Neural-network predictions for known or invented materials (not simulated directly).

TiSnO4 in C2/c, at 300 K
functional: ML-r2SCAN meta-GGA
phonon frequency below which 50% of the heat is carried: 73.8 cm-1

monoclinic Cu2ZnSiTeS3 in Cm, lithium-on-zinc substitution (LiZn)
functional: ML-HSE06 hybrid DFT
remark: further charges may be stable
Ec − ε(−1/0): 1.73 eV